However they are worded, all statements below give machine-learned estimates of the named method's results, not calculations or measurements. Some random noise has been added.

The predicted binding energy (separated minus paired, all defects neutral) for a pair of adjacent defects in zircon, ZrSiO4 comprising Cu at a site normally held by Zr and the Pd-on-Zr substitution, using surrogate HSE06, is 1.38 eV.
What does surrogate HSE06 give for the binding energy (cost of moving the two defects far apart, all species neutral) of hafnon, HfSiO4 containing F occupying one O site and substitutional Ag on the Hf site as nearest neighbours? 5.7 eV.
With exchange and correlation described by surrogate HSE06, the neutral binding energy (referenced to the two isolated neutral defects, positive if pairing is favoured) for Y substituting for Ti and a single Nb interstitial in adjacent positions in the rutile TiO2 lattice is about 4.2 eV.
With surrogate HSE06, the pairwise binding energy for θ-Al2O3 with a single Ru atom replacing Al sitting right next to substitutional As on the O site (remark: all defects neutral) is 1.5 eV.
Going by surrogate HSE06, the neutral-pair binding energy (positive when the pair is more stable than its separate neutral parts) for the nearest-neighbour pair of interstitial Pd and a single Mg atom replacing Zn in ZnO should be 1.0 eV.
As for a complex of Re at a site normally held by Be and the O vacancy at nearest-neighbour separation in wurtzite BeO, the pair binding strength (energy by which the neutral pair lies below its separate neutral constituents) with surrogate HSE06 comes out at 1.6 eV.
For the binding energy (separated minus paired, all defects neutral) of a complex of S occupying one As site and the Zr_i defect at nearest-neighbour separation in In0.5Ga0.5As, with In and Ga in alternate (001) planes (the real alloy is mostly random), surrogate HSE06 yields 0.51 eV.
System: a single Ag interstitial with a single Y atom replacing B as its nearest neighbour in BN (P63/mmc); functional: surrogate HSE06; binding energy (drop in energy from two distant neutral defects to one neutral pair): about 1.84 eV.
The table lists the surrogate HSE06 neutral binding energy (referenced to the two isolated neutral defects, positive if pairing is favoured) for an interstitial Ta atom and a single Ag interstitial side by side in GeO2 (P42/mnm) as about 0.8 eV.
For Te occupying one P site and interstitial Pt on neighbouring sites in zinc-blende InP, the binding energy (separated minus paired, all defects neutral) at the surrogate HSE06 level of theory is 0.4 eV.
Q: What is the surrogate HSE06 binding energy (separated minus paired, all defects neutral) for a single Br atom replacing C in the first coordination shell of the In_Si substitutional defect in SiC (F-43m)? A: about 2.63 eV.
